Machine-learning estimates, not calculations

surrogate HSE06 run on wurtzite GaN, Ni on Ga's site next to interstitial F finished: binding energy (positive if they attract) (Ni_Ga(0) + F_i(+1) → Ni_Ga–F_i(+1)) = 0.74 eV